Estimates, from a fitted model

Each compound, then its ML-estimated band gap [electron volts]
Bi₂Te₁.₁₄Se₁.₈₆ | 0.24
SnS₀.₂Se₀.₈ | 0.90
CrTaS4 | 0.76
Na₂Mn(CrO₄)₂ | 1.26
Nd₂Os₄S₁₁ | 0.59
Ba₁.₆Zr₁.₄O₄ | 4.59
Rb₂Te₃Mo₃O₁₆ | 3.17
ZnLi₂SiS₄ | 3.96